ML estimates.

crystal; symmetry; case; method; remark; result
monolayer SnSe on VSe2; -; -; ML-r2SCAN+rVV10 with HSE06 band edges; this method failed a lab check; Schottky barrier height for electrons 1.46 eV
amorphous Si34.1Al5.1O30.4N30.4; -; -; ML-r2SCAN+rVV10; a learned potential made the glass; E_form -1.94 eV/atom
monolayer MoS2 on Y(10-10); -; -; ML-r2SCAN+rVV10 with HSE06 band edges; this method failed a lab check; Schottky barrier height for electrons 0.64 eV
orthorhombic tungsten trioxide; Pbcn; (130) slab; ML-r2SCAN meta-GGA; -; ionization potential 8.38 eV
Pnma NiSi(011) on P4/mmm NbIr(110); -; -; ML-r2SCAN+rVV10; this method failed a lab check; work of separation per unit area 4.22 J m-2
GeSiS4; I-4; P on S's site; an ML model of the study of a defect (r2SCAN, against HSE06's band edges); further charges may be stable; E_f(defect) at E_F = (E_V + E_C)/2 for the most favorable chemical potentials 1.50 eV
monoclinic Ba5BiIn5; Pm; -; ML-r2SCAN meta-GGA; -; shear modulus μ 15.8 GPa
rhombohedral Cs2I8SiTa; R-3m; (10-11) slab; ML-r2SCAN+rVV10; -; γ_surf 0.12 J m-2
AlHfVO6; Fdd2; -; ML-r2SCAN meta-GGA; -; ΔE_f -3.11 eV/atom
tetragonal Ge2LaRh2; I4/mmm; -; ML-r2SCAN meta-GGA; -; ω_p 3.96 eV
rhombohedral Al4Si3W2; R-3m; -; ML-r2SCAN meta-GGA; -; intrinsic resistivity at 300 K 36.7 micro-ohm cm
Ba2SrTaSeO5F5; Pm; -; ML-HSE06 hybrid DFT; -; predicted energy band gap 5.87 eV
hexagonal BBa6Co42P22; P-6; neutral vacancy on the barium sublattice (V_Ba), μ_Ba at the Ba-rich limit; ML-r2SCAN meta-GGA; -; E_form 2.07 eV
Ti with B in solid solution (850 K); -; -; ML-r2SCAN meta-GGA; -; grain-boundary segregation free energy ΔG_seg -0.33 eV
orthorhombic AlPt2Y6; Immm; -; ML-r2SCAN meta-GGA; -; ω_p 1.62 eV
monoclinic Pd8Sb2W; C2/m; -; ML-r2SCAN meta-GGA; -; ΔE_f -0.22 eV/atom